Values estimated by a neural network for materials that may not exist:

At the ML-r²SCAN level, RaAgSF in No. 129 shows a mean electron mass of 0.34 electron masses.
According to ML-r²SCAN+rVV10, ordered AlTe0.75S0.25 in No. 186 has a mean electron mass of 0.48 electron masses.
According to ML-r²SCAN, CsPaWO6 in No. 74 has a mean electron mass of 1.32 electron masses.
At the ML-r²SCAN+U level, RbSB4O6F3 in No. 14 shows a mean electron mass of 5.4 electron masses.
According to ML-r²SCAN+rVV10, Cs4Pu3NpTe8 in No. 4 has a mean electron mass of 15.6 electron masses.
At the ML-r²SCAN+rVV10 level, BeS in No. 223 shows a mean electron mass of 0.45 electron masses.
At the ML-r²SCAN+rVV10 level, Ag3LiCl4 in No. 18 shows a mean electron mass of 0.40 electron masses.
According to ML-r²SCAN, Co2In2TeSe3 in C2 has a mean electron mass of 1.25 electron masses.
At the ML-r²SCAN+rVV10 level, CaMg2MnS4 in No. 63 shows a mean electron mass of 1.10 electron masses.
According to ML-r²SCAN+rVV10, NaPrTe2 in No. 166 has a mean electron mass of 0.45 electron masses.
According to ML-r²SCAN+U, BeMn2F6 in No. 68 has a mean electron mass of 0.58 electron masses.
At the ML-r²SCAN+rVV10 level, RbAuUSe2S in No. 12 shows a mean electron mass of 5.0 electron masses.
At the ML-r²SCAN+U level, CrC2O4 in No. 15 shows a mean electron mass of 4.4 electron masses.
At the ML-r²SCAN+rVV10 level, P14H10FeN6Ni in No. 12 shows a mean electron mass of 3.7 electron masses.
According to ML-r²SCAN, K3P5O14 in No. 71 has a mean electron mass of 0.59 electron masses.
According to ML-r²SCAN+U, NdTiO3 in No. 2 has a mean electron mass of 2.9 electron masses.
At the ML-r²SCAN level, Th2SnO5 in P21/m shows a mean electron mass of 0.94 electron masses.
At the ML-r²SCAN level, C12H9BrCl3NO in P-1 shows a mean electron mass of 6.2 electron masses.
At the ML-r²SCAN level, Rb2SiF6 in Immm shows a mean electron mass of 0.56 electron masses.
At the ML-r²SCAN level, RbSc6AsH2O13 in P-1 shows a mean electron mass of 3.4 electron masses.
At the ML-r²SCAN+rVV10 level, PbPtCl6 in R-3m shows a mean electron mass of 0.85 electron masses.
According to ML-r²SCAN, AgClO4·H2O in No. 15 has a mean electron mass of 0.59 electron masses.
According to ML-r²SCAN, NaCaPO4 in No. 47 has a mean electron mass of 0.52 electron masses.
At the ML-r²SCAN level, Li3SbSe3 in Pna21 shows a mean electron mass of 0.75 electron masses.